Properties predicted by machine learning for possibly hypothetical materials:

1L PdS2 on a Sn (101) electrode
functional: ML-r2SCAN+rVV10 with HSE06 band edges
remark: this method failed a lab check
n-type Schottky barrier height: 0.49 eV

Mg2CaSe3 (Cmcm, no. 63)
functional: ML-r2SCAN+rVV10
remark: without LO-TO splitting
highest phonon wavenumber at q = 0 (without LO–TO splitting): 318 cm⁻¹